SeCl3 (C2/m) by ML-r2SCAN+rVV10 => hole effective mass 2.21 m₀
trigonal BaSnSO6 (#163) by ML-r²SCAN => hole effective mass 4.9 m₀
rhombohedral Sr7CdSb2O12 (#155) by ML-r²SCAN => hole effective mass 2.57 m₀
monoclinic K2Sc2ZrTe6 (#12) by ML-r2SCAN+rVV10 => hole effective mass 0.35 m₀
monoclinic Cu2ZnSiTe2S2 (#5), carriers: holes by ML-HSE06 with spin-orbit coupling where it matters, averaged at 300 K, over all directions => direction-averaged hole mass from HSE06 0.56 m₀
LiCa2CoN2 (I-4) by ML-r²SCAN => hole effective mass 5.5 m₀
cubic Cs2LiIr(CN)6 (#225) by ML-r²SCAN => hole effective mass 4.0 m₀
triclinic BaLi2GeTeSe3 (#1) by ML-r2SCAN+rVV10 => hole effective mass 0.75 m₀
TlAsAgF5 (Pbcn) by ML-r2SCAN+U => hole effective mass 6.1 m₀
trigonal KCaCrCl6 (#163) by ML-r2SCAN+U+rVV10 => hole effective mass 12.7 m₀
Ba3Sc2O5Se (P4/mmm) by ML-r²SCAN => hole effective mass 1.12 m₀
C8H10FN3O5 (P21) by ML-r2SCAN+rVV10 => hole effective mass 11.6 m₀